Machine-learning estimates, not calculations

Pm-3m Ba3SnO(100) on I4/mmm CaO2(001) by ML-r2SCAN+rVV10 (remark: this method failed a lab check: work of separation) -> ideal work of separation (W_sep) 2.6 J m-2
CdP2(100) [Pna21] covered by YAg(100) [Pm-3m] by ML-r2SCAN+rVV10 (remark: this method failed a lab check: work of separation) -> ideal work of separation (W_sep) 1.9 J m-2
Fm-3m YH2(111) on P-3m1 Er2O2Se(0001) by ML-r2SCAN+rVV10 (remark: this method failed a lab check: work of separation) -> ideal work of separation (W_sep) 2 J m-2
ZrSiO4(100) [I41/amd] covered by Cu2SnTe3(010) [Imm2] by ML-r2SCAN+rVV10 (remark: this method failed a lab check: work of separation) -> ideal work of separation (W_sep) 0.5 J m-2
P63/mmc Nb2AlC(0001) on R-3m KHoS2(0001) by ML-r2SCAN+rVV10 (remark: this method failed a lab check: work of separation) -> ideal work of separation (W_sep) 0.4 J m-2
Cu2MgSiS4(010) [Pmn21] covered by Pt2Si(100) [I4/mmm] by ML-r2SCAN+rVV10 (remark: this method failed a lab check: work of separation) -> ideal work of separation (W_sep) 1.1 J m-2
Im-3m Nb(100) on Fm-3m LaMg3(100) by ML-r2SCAN+rVV10 -> ideal work of separation (W_sep) 2.7 J m-2
AgI(110) [F-43m] covered by TmTl(100) [Pm-3m] by ML-r2SCAN+rVV10 (remark: this method failed a lab check: work of separation) -> ideal work of separation (W_sep) 1.8 J m-2
LaBO3(011) [Pnma] covered by MoO2(101) [P42/mnm] by ML-r2SCAN+rVV10 (remark: this method failed a lab check: work of separation) -> ideal work of separation (W_sep) 1.4 J m-2
LaZn5(0001) [P6/mmm] covered by PdCoO2(01-15) [R-3m] by ML-r2SCAN+rVV10 -> ideal work of separation (W_sep) 3 J m-2
P63/mmc La(0001) on Fm-3m BaF2(111) by ML-r2SCAN+rVV10 (remark: this method failed a lab check: work of separation) -> ideal work of separation (W_sep) 0.6 J m-2
GaN(10-10) [P63mc] covered by ZrN(100) [Fm-3m] by ML-r2SCAN+rVV10 (remark: this method failed a lab check: work of separation) -> ideal work of separation (W_sep) 2.1 J m-2
BaTiO3(110) [P4mm] covered by Fe2B(101) [I4/mcm] by ML-r2SCAN+rVV10 (remark: this method failed a lab check: work of separation) -> ideal work of separation (W_sep) 1.2 J m-2
Hf(0001) on Ta-terminated TaB2(0001) by ML-r2SCAN+rVV10 (remark: this method has passed no lab check, and failed one on pairs that react) -> separation work 4.8 J m-2
Pa-3 PtP2(100) on I41/a BaMoO4(001) by ML-r2SCAN+rVV10 -> ideal work of separation (W_sep) 0.8 J m-2
BaSnO3(100) [Pm-3m] covered by Pt2Si(100) [I4/mmm] by ML-r2SCAN+rVV10 (remark: this method failed a lab check: work of separation) -> ideal work of separation (W_sep) 1.7 J m-2
CaSc2O4(100) [Pnma] covered by FeP2(001) [Pnnm] by ML-r2SCAN+rVV10 -> ideal work of separation (W_sep) 0.9 J m-2
P4/mmm MnIr(110) on Fm-3m NaCl(110) by ML-r2SCAN+rVV10 (remark: this method failed a lab check: work of separation) -> ideal work of separation (W_sep) 0.7 J m-2
NbIr3(110) [Pm-3m] covered by TaN(10-10) [P-6m2] by ML-r2SCAN+rVV10 -> ideal work of separation (W_sep) 3.3 J m-2
Pnma PtSi(011) on I-42d AgGaS2(103) by ML-r2SCAN+rVV10 (remark: this method failed a lab check: work of separation) -> ideal work of separation (W_sep) 1.4 J m-2
Ta2Se3(10-1) [P21/m] covered by MoO2(001) [P42/mnm] by ML-r2SCAN+rVV10 -> ideal work of separation (W_sep) 1.1 J m-2
P-3m1 Sc2C(0001) on R-3 Mo3Te4(10-11) by ML-r2SCAN+rVV10 -> ideal work of separation (W_sep) 2.2 J m-2
BaMg2Sb2(0001) [P-3m1] covered by As2S3(010) [P21/c] by ML-r2SCAN+rVV10 -> ideal work of separation (W_sep) 0.5 J m-2
SnO2(110) [P42/mnm] covered by PdS(101) [P42/m] by ML-r2SCAN+rVV10 -> ideal work of separation (W_sep) 1.1 J m-2
As2Te3(001) [C2/m] covered by Ni3Se2(01-12) [R32] by ML-r2SCAN+rVV10 (remark: this method failed a lab check: work of separation) -> ideal work of separation (W_sep) 0.3 J m-2
Ti3AlC(100) [Pm-3m] covered by PdGe(011) [Pnma] by ML-r2SCAN+rVV10 -> ideal work of separation (W_sep) 2.6 J m-2
HoTl(111) [Pm-3m] covered by Pt2Si(101) [I4/mmm] by ML-r2SCAN+rVV10 -> ideal work of separation (W_sep) 3 J m-2
SiO2(10-10) [P3221] covered by HoHg(110) [Pm-3m] by ML-r2SCAN+rVV10 (remark: this method failed a lab check: work of separation) -> ideal work of separation (W_sep) 3.1 J m-2
Al(001) on YAlO3(001) (orthorhombic perovskite structure) by ML-r2SCAN+rVV10 (remark: this method failed a lab check: a work of adhesion's change between two substrates) -> separation work 1.4 J m-2
SrTiN2(001) [P4/nmm] covered by Ru(0001) [P63/mmc] by ML-r2SCAN+rVV10 (remark: this method failed a lab check: work of separation) -> ideal work of separation (W_sep) 1.2 J m-2
P63/mmc RhTe(10-10) on Pm-3m FeRh(100) by ML-r2SCAN+rVV10 -> ideal work of separation (W_sep) 2.7 J m-2
SnSe(100) [Pnma] covered by NiAl(111) [Pm-3m] by ML-r2SCAN+rVV10 (remark: this method failed a lab check: work of separation) -> ideal work of separation (W_sep) 1.5 J m-2